These calculated values have been blurred a little, so none is exact

wurtzite GaN, Al on Ga's site next to B on Ga's site | approximate HSE06 | thermodynamic +1/0 level above the valence band -0.14 eV
monoclinic HfO2, Li at an interstitial site immediately neighbouring the Ti_Hf substitutional defect | approximate HSE06 | binding energy of the neutral pair 2.62 eV
α-Al2O3, Mg on Al's site next to interstitial H | approximate HSE06 | pair binding energy (Mg_Al(+1) + H_i(+1) → Mg_Al–H_i(+2)) 0.75 eV
HfZrO4 (Pc), nearest-neighbour pair of La occupying one Zr site and La at a site normally held by Zr, an ordered alloy | approximate HSE06 (remark: La_Zr–La_Zr(0) has rearranged away from the named sites; the host may rearrange around La_Zr–La_Zr(0)) | binding energy of the complex formed via La_Zr(0) + La_Zr(0) → La_Zr–La_Zr(0) 0.8 eV
SiC (P63mc), Pt migration by the interstitial mechanism, 4H, charge +2 | approximate r2SCAN | rate-limiting migration barrier (within the (0 0 1) plane) 2.15 eV
β-Ga2O3, substitutional Ti on the Ga site with a vacancy on the O sublattice as its nearest neighbour | approximate HSE06 | location of ε(+1/0) above the valence band edge 3.28 eV
wurtzite AlN, Li at an Al site next to O on the N site | approximate HSE06 | energy of the +1/0 transition above the valence band top 0.15 eV
ZrSiO4 (I41/amd), H interstitial | approximate HSE06 | thermodynamic charge transition level (+1/-1) from the valence band 4.63 eV